# Values estimated by a neural network for materials that may not exist (not calculations)

| Compound | Symmetry | Case | Functional | Remark | Result |
|---|---|---|---|---|---|
| Ni4Ta2O9 | P-3c1 | neutral O vacancy, O-rich | ML-r²SCAN+U | - | formation energy 5.37 eV |
| Fm3̄m InTe(110) on a Fm3̄m Rb₂PtCl₆(110) substrate | - | - | ML-r²SCAN+rVV10 with HSE06 band edges | this method failed a lab check | electron barrier 0.43 eV |
| FeB₄/BP(001) stack | - | - | ML-DFT (r2SCAN) | - | interface energy 1.87 J/m² |
| Sn(100) on TiAl-terminated antiperovskite-type Ti₃AlC(001) | - | - | ML-r²SCAN+rVV10 | this method failed a lab check | work of separation 2.04 J/m² |
| AgZn₃InTe₅ | C222₁, #20 | - | ML-DFT (r2SCAN) | - | shear modulus 20.0 GPa |
| amorphous (Al₂O₃)₀.₉₂(Y₂O₃)₀.₀₈ | - | - | ML-r²SCAN+rVV10 | a learned potential made the glass | Young's modulus 153 GPa |
| amorphous 53.8In₂O₃·29.2GeO₂·16.9ZrO₂ | - | - | ML-DFT (r2SCAN) | a learned potential made the glass | static dielectric constant 15.6 |
| Rb₃Pb₂ZnF₉ | P3̄m1, #164 | - | ML-r²SCAN+U | - | formation energy -2.74 eV per atom |
| TaNb₂W₃Mn₆ | Immm, #71 | - | ML-DFT (r2SCAN) | - | plasma frequency 3.65 eV |
| TaRu₂ | Pnma, #62 | interstitial Ru diffusion, path: the easiest | ML-r²SCAN on a learned potential's paths | - | migration barrier 0.40 eV |
| K2Rb2CaCl6 | P1 | - | ML-r²SCAN+U+rVV10 | - | hole mass 8.3 m_e |
| Zr₅O₃ | Imm2, #44 | - | ML-DFT (r2SCAN) | - | formation energy -2.18 eV per atom |